Properties predicted by machine learning for known or invented materials

When a Co antisite on the Sn site (Co_Sn) in Co4SnSe8 (space group F-43m) is calculated with ML-DD-RSH-CAM (remark: further charges may be stable), the transition level above valence band (+1/0) is 0.03 eV.

When InPd14Sn (space group P4/mmm) is calculated with ML-DFT-r2SCAN, the formation energy is -0.25 eV/atom.

We ran ML-r2SCAN on a learned potential's paths on vacancy-mediated B self-diffusion in Ba2InB7O14 (space group P2_1) (ion charge: 2, path: the easiest) and found that its migration barrier is 1.78 eV.

When a-Si0.71Sn0.16Ca0.13O1.87 is calculated with ML-r2SCAN with HSE06's shift (remark: a learned potential made the glass; this method failed a lab check), the estimated Tauc gap is 4.94 eV.

We ran ML-r2SCAN+rVV10 on InGa3Sb4 (space group P-43m) (absolute temperature 300 K) and found that its isotopically pure lattice thermal conductivity is 18.4 W/(m K).

We ran ML-DFT-HSE06 on Hf2Zn2GeSi (space group Pmn21) and found that its estimated band gap is 0.00 eV.

We ran ML-DFT-r2SCAN on La4Co2Ag2CN (space group P-1) and found that its resistivity at 300 K is 83 μΩ cm.

When the (210) surface of CaIrO3 (space group Pnma) is calculated with ML-DFT-r2SCAN, the surface energy is 1.46 J/m2.